Rough figures, taken from calculations and perturbed at random

β-Ga2O3, C_O-Li_Ga complex
functional: approximate HSE06
remark: C_O–Li_Ga(-1) has rearranged away from the named sites
thermodynamic charge transition level (+2/-1) from the valence band: 3.78 eV

Al2O3 in C2/m, P in interstitial configuration with charge +5, θ-phase
functional: approximate r2SCAN
remark: r2SCAN's barrier changed by +0.41 eV from the smaller supercell to the larger, so it may not be converged in the cell's size; In r2SCAN a form with the displaced host atom further from the guest, or the host further rearranged, lies up to 0.6 eV below the lowest compact form
hopping barrier for long-range diffusion (along [0 1 0]): 3.27 eV

polar orthorhombic HfO2, Al on Hf's site next to Ta on Hf's site
functional: approximate HSE06
remark: the host may rearrange around Al_Hf(+1)
binding energy of the pair in charge state +2: 0.6 eV

4H-SiC, interstitial F
functional: approximate HSE06
thermodynamic charge transition level (+1/-1) from the valence band: 1.73 eV